Rough figures, taken from calculations and perturbed at random

Q: What does approximate DFT-HSE06 give for a pair made of C substituting for O and Ta substituting for Hf in m-hafnium dioxide (remark: the host may rearrange around C_O–Ta_Hf(+5); C_O–Ta_Hf(+5) may not be converged)?
A: The (5+/4+) CTL below the CBM is 3 eV.

Task: estimate the approximate DFT-HSE06 result for the vacancy in α-germanium (remark: at or just beyond a band edge in HSE06).
Answer: (+/0) CTL below the CBM 0.97 eV

Q: What does approximate DFT-HSE06 give for Be on Al's site next to Zr on Al's site in wurtzite AlN (space group P63mc)?
A: The (0/-) CTL below the CBM is 0.59 eV.

Q: What does approximate DFT-HSE06 give for a pair made of substitutional As and a C interstitial in diamond cubic elemental silicon (remark: at or just beyond a band edge in HSE06)?
A: The (2+/+) CTL below the CBM is 0.95 eV.

Q: What does approximate DFT-HSE06 give for a pair made of Nb substituting for Ti and a H interstitial in rutile (titania) (remark: sensitive to the host's soft mode)?
A: The (2+/0) CTL below the CBM is -0.09 eV.

Q: What does approximate DFT-HSE06 give for a pair made of Hf substituting for Al and Hf substituting for Al in theta-aluminium oxide?
A: The (+/0) CTL below the CBM is 1.67 eV.

Q: What does approximate DFT-HSE06 give for a pair made of C substituting for B and a H interstitial in c-boron nitride?
A: The (0/2-) CTL below the CBM is 0.62 eV.

Task: estimate the approximate DFT-HSE06 result for Ge on Ga's site next to a vacancy of N in wurtzite GaN (space group P63mc).
Answer: (2+/+) CTL below the CBM 1.17 eV

Q: What does approximate DFT-HSE06 give for N on O's site next to a vacancy of O in rutile GeO2 (space group P42/mnm)?
A: The (2+/+) CTL below the CBM is 3.1 eV.

Task: estimate the approximate DFT-HSE06 result for a pair made of Al substituting for Mg and B substituting for Mg in periclase (magnesia) (remark: Al_Mg–B_Mg(-1) has rearranged away from the named sites; Al_Mg–B_Mg(-3) can rearrange into a lower defect; Al_Mg–B_Mg(-3) has rearranged away from the named sites; the host may rearrange around Al_Mg–B_Mg(-3); some electrons of Al_Mg–B_Mg(-3) may be the host's own; Al_Mg–B_Mg can rearrange into a lower defect).
Answer: (-/3-) CTL below the CBM 0.41 eV

Task: estimate the approximate DFT-HSE06 result for Hf on Y's site next to Hf on Y's site in cubic Y2O3 (space group Ia-3).
Answer: (+/0) CTL below the CBM 0.6 eV